Predictions of a model fitted to DFT for possibly hypothetical materials (not simulated directly)

formula, symmetry, system, method, remark, result
HfLi2MgO4(210) surface, P2/c, from the bulk band edges, ML-HSE06, -, VBM depth below vacuum 7.0 eV
Cl2H3O2Pt2Tc, P-1, -, ML-r2SCAN+rVV10 and HSE06, -, ε_s 7
Hf, P63/mmc, Sn as a dilute alloying solute, ML-r2SCAN, -, solution energy referenced to the solute's elemental chemical potential -0.8 eV
HfNI (2L), -, -, ML-r2SCAN+rVV10, this method failed a lab check, W_sep 0.28 J/m^2
R-3m KYS2(0001)/Pbcn MgTe2O5(001) junction, -, -, ML-r2SCAN+rVV10 with HSE06 band edges, -, hole barrier from KYS2 into MgTe2O5 0.6 eV
amorphous Hf74W16Al10 oxide, -, -, ML-r2SCAN+rVV10, a learned potential made the glass, formation energy per atom -3.4 eV per atom
PbYCuS3, Pnma, -, ML-r2SCAN, without LO-TO splitting, top zone-centre optical mode 309 1/cm
ZnH26C19N4O4, P212121, -, ML-HSE06, -, predicted band gap 4.8 eV
TiCu2In, Fm-3m, -, ML-r2SCAN, -, ħω_p 4.5 eV
Ti, P63/mmc, Hf as a dilute alloying solute, ML-r2SCAN, -, solution energy referenced to the solute's elemental chemical potential 0.2 eV
Ba7In12Ni12, R-3m, "In_Ni–Ni_In double antisite, charge: 0", ML-r2SCAN, -, site-exchange energy for two neighboring atoms 1.0 eV
AlBe3CuO5(11-20) surface, P3m1, -, an ML model of the study of adsorption in HSE06 (starting from r2SCAN's structures), -, E_ad of S using HSE06 0.3 eV
Ca3In2P3Sb, P4122, absolute temperature 300 K, ML-r2SCAN+rVV10, -, isotopically pure lattice thermal conductivity 2.0 W/(m K)
I-42d AgGaSe2(101)/I-42d CuGaSe2(101) junction, -, -, ML-r2SCAN+rVV10 with HSE06 band edges, -, hole barrier from AgGaSe2 into CuGaSe2 -0.3 eV
Dy2O2Se, P-3m1, at 300 K, ML-r2SCAN, -, isotopically pure lattice thermal conductivity 16 W/(m K)
Y3Pd2Au9, Immm, (123) surface, ML-r2SCAN, -, electron work function 4.3 eV